The numbers that follow are not calculations or measurements: all are machine-learned estimates of what the specified method would give. Some random noise has been added.

For interstitial sodium added to a cluster of four Bi substituted next to a vacancy in diamond-cubic Ge (Fd-3m), the ML-estimated hybrid DFT (HSE06) attachment energy (one extra neutral interstitial joining a neutral cluster, positive if bound) is 0.8 eV.
When the complex formed when an extra fluorine atom between lattice sites joins the vacancy-dopant cluster S3V in diamond-cubic Ge (Fd-3m) (remark: all defects neutral) is treated with ML-estimated hybrid DFT (HSE06), the binding energy of the added interstitial is 2.14 eV.
Question: For a cluster of one Te and three Sb substituted next to a vacancy in diamond cubic silicon (remark: all defects neutral), what is the total cluster binding energy in ML-estimated hybrid DFT (HSE06)? Answer: about 7.5 eV.
The entry for interstitial Hf next to interstitial Mn in diamond-cubic Ge (Fd-3m) records the ML-estimated hybrid DFT (HSE06) pair binding energy for neutral defects (energy released on pairing) as 2.03 eV.
The binding energy of the added interstitial that ML-estimated hybrid DFT (HSE06) assigns to a monovacancy with one In substituted in its first shell in diamond-cubic Ge (Fd3̄m, no. 227) with the Hf_i defect attached (remark: all defects neutral) is about 2.6 eV.
ML-estimated hybrid DFT (HSE06) predicts the E_bind (positive = bound) for neutral defects for the complex formed by a sulfur substitutional on germanium and interstitial sodium in zinc-blende SiGe (compositionally ordered alloy) to be 0.6 eV.
ML-estimated hybrid DFT (HSE06) | Cu on Si's site next to interstitial Ni in diamond cubic Si (Fd-3m) | binding energy (energy cost of separating the pair) for neutral defects | 1.7 eV
Checked the ML-estimated hybrid DFT (HSE06) binding energy (positive if they attract) (between neutral defects) for the titanium-sulfur pair (Ti_Ge–S_Ge) in Ge (germanium) and got 1.5 eV.
For a single Al2PV defect in germanium (remark: all defects neutral), the ML-estimated hybrid DFT (HSE06) total cluster binding energy is about 2.4 eV.
When a complex of a Bi substitutional and an interstitial Hf atom in diamond-cubic Ge is treated with ML-estimated hybrid DFT (HSE06), the complex binding energy (neutral pair from neutral constituents, energy released on pairing) is 0.4 eV.
In the ML-estimated hybrid DFT (HSE06) description of the vanadium interstitial trapped by a vacant site bordered by one Sb in substitutional positions in α-Ge, the interstitial binding energy (relative to the existing neutral cluster and a distant neutral interstitial, positive if bound) is 3.2 eV.
